Estimated by a model fitted to DFT

[ML-estimated r2SCAN+rVV10] Os(0001)/MgO(110) interface (remark: this method failed a lab check: a work of adhesion's change between two substrates): ideal work of separation (W_sep) = 2.36 J m⁻²
[ML-estimated r2SCAN+rVV10] Mg(0001)/Ta₂O₅(111) interface (remark: this method failed a lab check: a work of adhesion's change between two substrates): ideal work of separation (W_sep) = 1.08 J m⁻²
[ML-estimated r2SCAN+rVV10] TiSi₂(001) [Cmcm] grown on AlB2-type YbSi₂(112̄1): separation work = 2.12 J m⁻²
[ML-estimated r2SCAN+rVV10] tetragonal Sn(110) grown on cubic BaSnO₃(100) (remark: this method failed a lab check: work of separation): separation work = 1.33 J m⁻²